Output of a DFT surrogate.

Q: What does ML-r2SCAN+U give for Sn$_{2}$PbO$_{6}$ (I$\bar{4}$2d) (T = 300 K)?
A: The isotope-pure lattice thermal conductivity (LTC) is 9.3 W/mK.

Task: estimate the ML-r2SCAN+U result for the (100) surface of Ni2InGeO6 (Pbcm).
Answer: surface energy σ 1.30 J/m²

Task: estimate the ML-HSE06 with spin–orbit coupling result for In0.75Ga0.25As0.625P0.375/GaP on GaAs(001) (remark: this method failed a lab check).
Answer: valence band offset of In$_{0.75}$Ga$_{0.25}$As$_{0.625}$P$_{0.375}$ with respect to GaP 0.35 eV

Task: estimate the ML-r²SCAN result for Re on diamond(111).
Answer: specific interface energy γ$_{i}$ 3.72 J/m²

Q: What does ML-r²SCAN give for a (10$\bar{1}$1)-oriented surface of Y$_{4}$GaNi$_{4}$Pt (R32)?
A: The surface energy σ is 1.39 J/m².

Task: estimate the ML-r2SCAN with HSE06 band edges result for the zirconium disilicide/gallium nitride (000$\bar{1}$) metal-semiconductor junction (remark: this method failed a lab check).
Answer: Schottky barrier Φ$_{n}$ 0.82 eV

Q: What does an ML model of a dielectric-dependent hybrid with spin–orbit coupling give for the junction between BaHf$_{0.75}$Ti$_{0.25}$O$_{3}$ and barium stannate, strained to PbZr$_{0.5}$Hf$_{0.5}$O$_{3}$ (001) (remark: this method failed a lab check)?
A: The valence band offset of BaHf$_{0.75}$Ti$_{0.25}$O$_{3}$ with respect to BaSnO$_{3}$ is 0.32 eV.

Task: estimate the ML-HSE result for Mg$_{5}$Al$_{6}$O$_{14}$ (P2/m).
Answer: static k value 9.7

Q: What does ML-HSE06 on a learned potential's paths give for Mg hopping between interstitial positions in Mg$_{2}$SnO$_{4}$ (Pnma) (ion charge: 2, path: the easiest)?
A: The activation energy for migration is 0.93 eV.

Q: What does ML-HSE give for a (110)-oriented surface of KCuMgS$_{2}$ (P2/c) (from the bulk band edges)?
A: The E$_{vac}$ − E$_{VBM}$ is 4.69 eV.

Task: estimate the ML-r2SCAN+rVV10 with HSE06 band edges result for monolayer WS2 on Fe(110) (remark: this method failed a lab check).
Answer: Schottky barrier Φ$_{n}$ 0.78 eV

Task: estimate the ML-r2SCAN, quasi-harmonic to first order result for Y2PdGe3 (Fmmm).
Answer: direction-averaged linear expansion coefficient α$_{L}$(300 K) computed with the r2SCAN functional 11.7 ×10⁻⁶ K⁻¹

Task: estimate the ML-r²SCAN result for a (11$\bar{1}$)-oriented surface of ScTi$_{2}$N$_{3}$ (C2/m).
Answer: surface energy σ 1.86 J/m²

Q: What does ML-r²SCAN give for MnPd$_{6}$Tl (I4cm)?
A: The estimated energy band gap is 0.00 eV.

Task: estimate the ML-HSE result for K$_{13}$Mg$_{3}$Ge$_{2}$Sb$_{3}$As$_{6}$ (P2$_{1}$/m).
Answer: electronic contribution to the dielectric constant 6.09

Q: What does ML-r2SCAN+rVV10 give for InSnSb (Cm)?
A: The enthalpy of formation is -0.01 eV per atom.

Q: What does ML-r²SCAN give for LaScGe$_{2}$Se$_{7}$ (P$\bar{4}$m2) (remark: without LO-TO splitting)?
A: The ω$_{max}$(Γ) is 310 1/cm.

Task: estimate the ML-r²SCAN result for Mg$_{5}$Zr$_{2}$Ti$_{4}$N$_{11}$ (C2/m).
Answer: enthalpy of formation -1.60 eV per atom

Task: estimate the ML model of a dielectric-dependent hybrid with spin–orbit coupling result for the junction between β-Al$_{1.25}$In$_{0.25}$Ga$_{0.5}$O$_{3}$ and β-Al$_{0.5}$In$_{0.25}$Ga$_{1.25}$O$_{3}$, strained to β-Al$_{0.25}$In$_{0.25}$Ga$_{1.5}$O$_{3}$ (001) (remark: this method failed a lab check).
Answer: valence band offset of β-Al$_{1.25}$In$_{0.25}$Ga$_{0.5}$O$_{3}$ with respect to β-Al$_{0.5}$In$_{0.25}$Ga$_{1.25}$O$_{3}$ -0.27 eV

Q: What does ML-r2SCAN+U give for CuAlCrO$_{4}$ (C2/c)?
A: The m$_{e}$* is 5.1 m0.

Task: estimate the ML-r²SCAN result for SrTm$_{2}$S$_{4}$ (Pnma).
Answer: m$_{e}$* 0.52 m0

Task: estimate the ML-r²SCAN result for LaIn5(BO3)6 (P-3).
Answer: enthalpy of formation -2.46 eV per atom

Task: estimate the ML-r²SCAN result for a (211)-oriented surface of Np$_{6}$ReAu (Pm$\bar{3}$).
Answer: E$_{vac}$ − E$_{F}$ 3.24 eV

Q: What does ML-r2SCAN+rVV10 give for KMgRhCl$_{6}$ (P312)?
A: The bulk modulus B is 22.5 GPa.

Q: What does ML-r2SCAN+rVV10 give for SiB$_{2}$CS$_{2}$ (R3m)?
A: The effective mass of holes is 0.57 m0.

Task: estimate the ML-HSE result for C11H16Cl2CdO4 (P-1).
Answer: estimated energy band gap 4.87 eV

Q: What does ML-r2SCAN+rVV10 give for a (100)-oriented surface of YZnGe (Pnma)?
A: The E$_{vac}$ − E$_{F}$ is 2.82 eV.

Task: estimate the ML-r2SCAN+rVV10 result for BaHgO$_{2}$ (P4/mmm).
Answer: bulk modulus B 72 GPa

Q: What does ML-r2SCAN+U give for MnTi25O52 (I-4)?
A: The enthalpy of formation is -3.26 eV per atom.

Q: What does ML-r²SCAN give for K$_{3}$Ge (P1)?
A: The ρ(300 K) is 63 μΩ-cm.

Task: estimate the ML-r2SCAN with hybrid band edges result for amorphous Al$_{0.7}$Ga$_{0.3}$O$_{1.29}$N$_{0.14}$ on a ML tungsten diselenide substrate (remark: a learned potential made the glass; this method failed a lab check).
Answer: conduction-band offset ΔE$_{c}$ (Al$_{0.7}$Ga$_{0.3}$O$_{1.29}$N$_{0.14}$ relative to WSe$_{2}$) 0.50 eV

Q: What does ML-r2SCAN+rVV10 give for ZnSiSb2 (I-42d)?
A: The mean linear CTE at 300 K is 6.7 ×10⁻⁶ K⁻¹.